# Properties predicted by machine learning

crystal & symmetry & system & method & remark & result \\
\hline
monoclinic C$_4$H$_8$ClN (011) & P2$_1$/c & from the bulk band edges & ML-HSE06 & - & valence band maximum below the vacuum level 7.1 eV \\
Zr5Fe19Zn12 & P-62m & - & ML-r2SCAN & - & elastic shear modulus 53 GPa \\
Ru$_3$Ta/a-SiO$_2$ & - & - & ML-r2SCAN & a learned potential made the glass; this method failed a lab check & gate electrode EWF 4.2 eV \\
P63/mmc Tc(10-11) on P-3m1 TiS2(0001) & - & - & ML-r2SCAN+rVV10 & this method failed a lab check & separation work 2.3 J/m^2 \\
interface of Ba$_{0.5}$Pb$_{0.5}$Sn$_{0.75}$Ti$_{0.25}$O$_3$ with KTaO$_3$ on NaTaO$_3$(001) & - & - & an ML model of a dielectric-dependent hybrid+SOC & this method failed a lab check & conduction band discontinuity ΔE$_c$ (positive if higher in KTaO$_3$) -0.8 eV \\
BaCaAs2O7 & P21/c & at 300 K & ML-r2SCAN & - & κ$_L$ (isotopically pure) 1.2 W m-1 K-1 \\
triclinic Na$_2$CaSi$_2$Ag$_2$F$_{14}$ & P$\bar{1}$ & - & ML-r2SCAN & - & valence-band hole effective mass 21 mₑ \\
non-crystalline Zn$_{0.78}$Ga$_{0.17}$In$_{0.05}$O$_{1.11}$ & - & - & ML-r2SCAN+rVV10 & a learned potential made the glass & dens. 5.5 g/cc \\
largely disordered Mo$_3$Ni/a-Al$_2$O$_3$, interfacial oxygen 2 nm⁻² & - & - & ML-r2SCAN & a learned potential made the glass; this method failed a lab check & gate electrode EWF 4.3 eV \\
Mg2Ni5Ga & Pbam & neutral Mg vacancy, Mg-rich & ML-r2SCAN & - & formation enthalpy 2.1 eV \\
cubic CdS(110) grown on monoclinic BiVO$_4$(010) & - & - & ML-r2SCAN+rVV10 with HSE06 band edges & - & valence band discontinuity ΔE$_v$ (positive if higher in CdS) 1.1 eV \\
orthorhombic Ga$_2$Si$_2$O$_7$ & Fdd2 & - & ML-r2SCAN & - & formation energy from the elements -2.5 eV atom⁻¹ \\
Gd5V2O12 & C2 & - & ML-r2SCAN+U and HSE06 & - & static dielectric constant κ 18 \\
rhombohedral BaMg$_3$(CO$_3$)$_4$ & R32 & interstitial Sr atom, at the chemical potential limit most favorable to the defect & ML-r2SCAN with HSE06 band edges & further charges may be stable & E$_{form}$ (E$_F$ at midgap) 6.0 eV \\
GaAlP2 & I-42d & P on Ga's site & ML-DD-RSH-CAM & further charges may be stable & E(0/+) - E$_{VBM}$ 1.5 eV \\
non-crystalline Ge$_{22}$Sb$_{12}$Te$_{66}$ & - & - & ML-r2SCAN+D3 & a learned potential made the glass & formation energy 0.0 eV atom⁻¹ \\
orthorhombic SmSiSn (201) & Pnma & - & ML-r2SCAN & - & WF 3.9 eV \\
triclinic Ba$_2$AlZn$_2$Sb$_2$Te$_9$ & P$\bar{1}$ & - & ML-r2SCAN & - & estimated E$_g$ 0.7 eV \\
Pd3Sn on H-terminated diamond(111) & - & - & ML-r2SCAN with HSE06 band edges & this method failed a lab check & Schottky barrier Φ$_n$ 4.7 eV \\
amorphous SiO2/HfO2 with an oxide layer of Tm & - & - & ML-r2SCAN & a learned potential made the glass; this method failed a lab check; the HfO2 is largely crystalline & ΔV$_T$ -0.24 V \\
orthorhombic La$_9$Y$_{13}$Cu$_3$Pt$_3$ & Amm2 & - & ML-r2SCAN & - & intraband plasma frequency 1.7 eV \\
WB in contact with AlSb(001) & - & - & ML-r2SCAN & - & interface energy E$_{int}$ 1.7 J/m^2 \\
orthorhombic ScFeGe & Pnma & - & ML-r2SCAN & without LO-TO splitting & top zone-centre optical mode 281 cm^-1 \\
amorphous Fe91Sr9 oxide & - & - & ML-r2SCAN+rVV10 & a learned potential made the glass & formation energy -2.1 eV atom⁻¹ \\